TiV2MoO10 (space group Pmn2_1, #31) by ML-r2SCAN+U => hole eff. mass 3.3 mₑ
CsCdRhBr6 (space group P312, #149) by ML-r2SCAN+rVV10 => hole eff. mass 8.2 mₑ
SrZn2Si2O7·H2O (space group Aea2, #41) by ML-r2SCAN => hole eff. mass 5.1 mₑ
RbScSnSe3 (space group P21/m) by ML-r2SCAN+rVV10 => hole eff. mass 0.87 mₑ